crystalline Ni₃Al on top of a-ZrO₂ by ML-r2SCAN (remark: a learned potential made the glass; this method failed a lab check) => effective work function (EWF) 4.25 eV
Ag₃In on top of a-ZrO₂, with 4.5 interfacial O atoms per nm² by ML-r2SCAN (remark: a learned potential made the glass; this method failed a lab check) => effective work function (EWF) 5.16 eV
B₂AsP in R3m, #160, H in an interstitial position (Hᵢ) by an ML model of the study of a defect (r²SCAN+rVV10, against HSE06's band edges) (remark: further charges may be stable) => ΔH_f of the defect at E_F = E_VBM + E_g/2 in its most favorable growth limit 3.04 eV
amorphous SiO₂/HfO₂ gate stack with 75% Ac–25% Sr oxide dipole layer by ML-r2SCAN (remark: a learned potential made the glass; this method failed a lab check; the HfO2 is largely crystalline) => V_t shift -0.756 V